Predictions of a model fitted to DFT for known or invented materials

Calculations on amorphous La64Si36 alloy (at.%) with ML-r2SCAN+rVV10 (remark: a learned potential made the glass) yield a mass density of 5.60 g cm⁻³.
Calculations on hexagonal AuCeGe (P6/mmm, hexagonal) with ML-r2SCAN meta-GGA (remark: without LO-TO splitting) yield an ω_max(Γ) of 191 cm-1.
Calculations on a-C33H67 (1.579 g/cm3) with ML-r2SCAN+rVV10 (remark: a learned potential made the glass) yield a formation energy of -0.29 eV atom⁻¹.
Calculations on In0.1875Al0.3125Ga0.5Sb/InP0.5Sb0.5 on GaSb(001) with ML-HSE06 + SOC (remark: this method failed a lab check) yield a band offset CBM(second layer) − CBM(first layer) of -0.66 eV.
Calculations on an I4/mmm indium(101)/F-43m boron nitride (110) Schottky contact with ML-r2SCAN+rVV10 with HSE06 band edges (remark: this method failed a lab check) yield an n-SBH of 2.06 eV.
With ML-HSE06 hybrid DFT, we obtain for Ac2La6AsP4N3 (P-31c) an estimated band gap of 0.32 eV.
With ML-r2SCAN meta-GGA, we obtain for amorphous Sn60Ta40 oxide (remark: a learned potential made the glass) an ε_s of 15.9.
With ML-r2SCAN+rVV10 with HSE06 band edges, we obtain for Pm-3m potassium magnesium fluoride (100) on a Fd-3m silicon(110) substrate, lattice match 4 a band offset VBM(film) − VBM(substrate) of -4.95 eV.
Calculations on monoclinic Al3Ti4Hf2C3 (C2/c, monoclinic) with ML-r2SCAN meta-GGA yield an ω_p of 3.04 eV.
Calculations on amorphous Ge22Sb18S54Se6 with ML-r2SCAN with HSE06's shift (remark: a learned potential made the glass; this method failed a lab check) yield an estimated Tauc-plot optical bandgap of 1.85 eV.
With ML-r2SCAN+rVV10, we obtain for amorphous Co39Al28Zn23Si10 oxide (remark: a learned potential made the glass) a mass density of 4.34 g cm⁻³.
Calculations on tetragonal TaGdO4 (I422, tetragonal) with ML-r2SCAN meta-GGA yield a mean linear CTE at 300 K of 5.8 ×10⁻⁶ K⁻¹.
With ML-r2SCAN meta-GGA, we obtain for a-TeO2–Y2O3–Ta2O5 (73.4 mol% TeO2, 22.8 mol% Y2O3, 3.8 mol% Ta2O5) (remark: a learned potential made the glass) a formation energy of -2.24 eV atom⁻¹.
With ML-r2SCAN+rVV10 with HSE06 band edges, we obtain for potassium bromide (110) (rock salt structure) covered by ruthenium(0001) an n-SBH of 2.08 eV.
With ML-r2SCAN+rVV10, we obtain for Tl(0001) on MoO2(100) (tugarinovite structure) (remark: this method failed a lab check) a W_sep of 0.79 J/m^2.
Calculations on orthorhombic Sn2Ni2VSc (Pmn21, orthorhombic) with ML-r2SCAN meta-GGA yield a m_h* of 1.55 m_0.
Calculations on triclinic TaPaRaO6 (P-1, triclinic) with ML-r2SCAN meta-GGA (remark: without LO-TO splitting) yield an ω_max(Γ) of 797 cm-1.
With ML-r2SCAN meta-GGA, we obtain for the tetragonal BiCa2 (103) surface (I4/mmm, tetragonal) a specific surface energy of 0.60 J/m^2.
With ML-HSE06 hybrid DFT, we obtain for rhombohedral HfZn2PbO6 (R3, rhombohedral) an estimated band gap of 2.88 eV.
With ML-r2SCAN meta-GGA, we obtain for a-TiO2–Ta2O5–GeO2 (89.6 mol% TiO2, 4.2 mol% Ta2O5, 6.2 mol% GeO2) (remark: a learned potential made the glass) an ε_s of 28.0.
Calculations on a-Ge4As9Te87 (at.%) with ML-HSE06 hybrid DFT (remark: a learned potential made the glass) yield an estimated bandgap without tail states of 1.16 eV.
With ML-RPBE, we obtain for the (10-14) surface of Ti3V8N12 (P63/mmc) a DFT (RPBE) adsorption energy for O* of -1.58 eV.
Calculations on a-Al2O3–Y2O3 (95 mol% Al2O3, 5 mol% Y2O3) with ML-r2SCAN meta-GGA (remark: a learned potential made the glass) yield a formation energy of -3.14 eV atom⁻¹.
With ML-r2SCAN meta-GGA, we obtain for Ni3In2Sn (P-6m2) a ΔE_f of -0.20 eV atom⁻¹.
With ML-HSE06 + SOC, we obtain for Al0.3125Ga0.6875P/In0.125Al0.25Ga0.625P on GaP(001) (remark: this method failed a lab check) a band offset CBM(second layer) − CBM(first layer) of 0.00 eV.
With ML-r2SCAN+rVV10 with HSE06 band edges, we obtain for lithium phosphate (010) (lithiophosphate structure) covered by aluminum(001) an n-SBH of 3.69 eV.
With ML-r2SCAN meta-GGA, we obtain for a neutral Se monovacancy in orthorhombic DySeO3F (Pnma, orthorhombic) (in the selenium-rich limit) an E_f of 5.81 eV.
With ML-RPBE, we obtain for the orthorhombic Rh4Mo3 (001) surface (Cmcm, orthorhombic) a DFT (RPBE) adsorption energy for Cl* of -1.34 eV.
Calculations on orthorhombic ordered Mg0.5Zn2.5Pd (Pbam, orthorhombic) with ML-r2SCAN meta-GGA yield an ω_p of 6.87 eV.
With ML-r2SCAN meta-GGA, we obtain for V2Ga5 on InAlP2(001) an areal energy density of the interface of 0.86 J/m^2.
Calculations on the Cu(Be) alloy at 750 K with ML-r2SCAN meta-GGA yield a Gibbs free energy of grain boundary segregation of -0.40 eV.
With ML-r2SCAN with HSE06 band edges, we obtain for the Gd5Si3/aluminum nitride (10-10) contact (remark: this method failed a lab check; 4f levels left out) an n-SBH of 2.38 eV.